Formula  Functional  Remark  Vth shift [V]
a-SiO2/(Nd,Nb)Ox/a-HfO2 (Nd:Nb = 75:25 in the interlayer)  ML-r²SCAN  a learned potential made the glass; this method failed a lab check; the HfO2 is largely crystalline  -0.431
a-SiO2/(Rb,Zr)Ox/a-HfO2 (Rb:Zr = 75:25 in the interlayer)  ML-r²SCAN  a learned potential made the glass; this method failed a lab check; the HfO2 is largely crystalline  -1.631
a-SiO2/(Ho,W)Ox/a-HfO2 (Ho:W = 75:25 in the interlayer)  ML-r²SCAN  a learned potential made the glass; this method failed a lab check; the HfO2 is largely crystalline  -0.231
amorphous SiO2/HfO2 with an oxide layer of 50% Ga and 50% Lu  ML-r²SCAN  a learned potential made the glass; this method failed a lab check; the HfO2 is largely crystalline  -0.078
amorphous SiO2/HfO2 with an oxide layer of Ag, at 10.9×10¹⁴ cations/cm²  ML-r²SCAN  a learned potential made the glass; this method failed a lab check; the HfO2 is largely crystalline  -0.945
a-SiO2/(Ce,Lu)Ox/a-HfO2 (Ce:Lu = 50:50 in the interlayer)  ML-r²SCAN  a learned potential made the glass; this method failed a lab check; the HfO2 is largely crystalline  -0.368
amorphous SiO2/HfO2 with an oxide layer of 50% Ta and 50% Sr  ML-r²SCAN  a learned potential made the glass; this method failed a lab check; the HfO2 is largely crystalline  -0.656
a-SiO2/(Ac,Nb)Ox/a-HfO2 (Ac:Nb = 50:50 in the interlayer)  ML-r²SCAN  a learned potential made the glass; this method failed a lab check; the HfO2 is largely crystalline  -0.388